# Neural-network predictions for materials that may not exist (not simulated directly)

single-layer ZrSe$_2$ on a Sb(01-12) electrode by ML-r²SCAN+rVV10 with HSE06 band edges (remark: this method failed a lab check) -> electron injection barrier 0.2 eV
single-layer phosphorene on a WSi$_2$(110) electrode by ML-r²SCAN+rVV10 with HSE06 band edges (remark: this method failed a lab check) -> electron injection barrier 0.5 eV
monolayer WSe2 on Ti3C2Cl2 by ML-r²SCAN+rVV10 with HSE06 band edges (remark: this method failed a lab check) -> electron injection barrier 1.1 eV
single-layer WSSe (Se side down) on a Zr(0001) electrode by ML-r²SCAN+rVV10 with HSE06 band edges (remark: this method failed a lab check) -> electron injection barrier 0.7 eV
single-layer ZrNCl on a Bi(0001) electrode by ML-r²SCAN+rVV10 with HSE06 band edges (remark: this method failed a lab check) -> electron injection barrier 0.2 eV
monolayer BiOCl on TaSe2 by ML-r²SCAN+rVV10 with HSE06 band edges (remark: this method failed a lab check) -> electron injection barrier 0.9 eV
single-layer TiS$_3$ on a NbC(100) electrode by ML-r²SCAN+rVV10 with HSE06 band edges (remark: this method failed a lab check) -> electron injection barrier 0.1 eV
single-layer arsenene on an Au(110) electrode by ML-r²SCAN+rVV10 with HSE06 band edges (remark: this method failed a lab check) -> electron injection barrier 0.6 eV
single-layer SnS on a PtTe$_2$ electrode by ML-r²SCAN+rVV10 with HSE06 band edges (remark: this method failed a lab check) -> electron injection barrier 1.2 eV
single-layer PtSe$_2$ on a NiTe$_2$ electrode by ML-r²SCAN+rVV10 with HSE06 band edges (remark: this method failed a lab check) -> electron injection barrier 0.7 eV
single-layer phosphorene on a Re(0001) electrode by ML-r²SCAN+rVV10 with HSE06 band edges (remark: this method failed a lab check) -> electron injection barrier 0.5 eV
single-layer MoSi$_2$N$_4$ on a Re(10-10) electrode by ML-r²SCAN+rVV10 with HSE06 band edges (remark: this method failed a lab check) -> electron injection barrier 0.2 eV
monolayer MoTe2 on Sb(0001) by ML-r²SCAN+rVV10 with HSE06 band edges (remark: this method failed a lab check) -> electron injection barrier 0.4 eV
single-layer ZrS$_3$ on a VS$_2$ electrode by ML-r²SCAN+rVV10 with HSE06 band edges (remark: this method failed a lab check) -> electron injection barrier 0.9 eV
single-layer GaTe on a Ru(11-20) electrode by ML-r²SCAN+rVV10 with HSE06 band edges (remark: this method failed a lab check) -> electron injection barrier 0.9 eV
single-layer MoS$_2$ on a Mo(110) electrode by ML-r²SCAN+rVV10 with HSE06 band edges (remark: this method failed a lab check) -> electron injection barrier 0.8 eV
single-layer ZrS$_3$ on an Ir(111) electrode by ML-r²SCAN+rVV10 with HSE06 band edges (remark: this method failed a lab check) -> electron injection barrier 0.3 eV
single-layer WSSe (Se side down) on a Tl(0001) electrode by ML-r²SCAN+rVV10 with HSE06 band edges (remark: this method failed a lab check) -> electron injection barrier 0.5 eV
single-layer antimonene on a Ga(010) electrode by ML-r²SCAN+rVV10 with HSE06 band edges (remark: this method failed a lab check) -> electron injection barrier 0.8 eV
monolayer phosphorene on Ir(111) by ML-r²SCAN+rVV10 with HSE06 band edges (remark: this method failed a lab check) -> electron injection barrier 0.4 eV
monolayer Bi2Se3 on 1T-TaS2 by ML-r²SCAN+rVV10 with HSE06 band edges (remark: this method failed a lab check) -> electron injection barrier -0.2 eV
single-layer WSSe (Se side down) on an Os(10-10) electrode by ML-r²SCAN+rVV10 with HSE06 band edges (remark: this method failed a lab check) -> electron injection barrier 1.0 eV
single-layer MoS$_2$ on a ZrSiS electrode by ML-r²SCAN+rVV10 with HSE06 band edges (remark: this method failed a lab check) -> electron injection barrier 0.7 eV
single-layer WSSe (S side down) on a TiS$_2$ electrode by ML-r²SCAN+rVV10 with HSE06 band edges (remark: this method failed a lab check) -> electron injection barrier 1.7 eV